At the ML-HSE06 + spin-orbit coupling level, InAs0.125P0.875/In0.1875Al0.8125As0.8125Sb0.1875 on In0.5Al0.5P(001) (remark: this method failed a lab check) shows a ΔE_v (first layer relative to the second layer) of -0.19 eV.
According to an ML model of a learned potential, amorphous Si0.54Ti0.46O1.263N0.491 has a density (d) of 3.25 g/cm³.
At the ML-DFT (r2SCAN) level, a (1 0 1) slab of HfHo2Pt in Immm shows a surface energy γ of 1.32 J/m^2.
At the ML-r2SCAN+rVV10 with HSE06 band edges level, Fm-3m SrF2(111) on Fdd2 PtF4(100), fit 2 shows a ΔE_v (film relative to the substrate) of -0.37 eV.
At the ML-DFT (r2SCAN) level, AuHf20Pt12Ru4Zn3 in Pmmm shows a K_0 of 181 GPa.
At the ML-r2SCAN+rVV10 with HSE06 band edges level, a R-3m Ti5Al2C3(0001)/Ibam SiSe2(010) Schottky contact (remark: this method failed a lab check) shows a Φ_Bn of 1.37 eV.
According to ML-r2SCAN+rVV10 with HSE06 band edges, Sc(0001) on Nb2O5(111) (B-type pentoxide structure) has a Φ_Bn of 0.30 eV.
At the ML-r2SCAN+rVV10 level, amorphous 76.9ZrO2·9.9Ta2O5·13.2SrO (remark: a learned potential made the glass) shows a modulus of elasticity in tension of 117 GPa.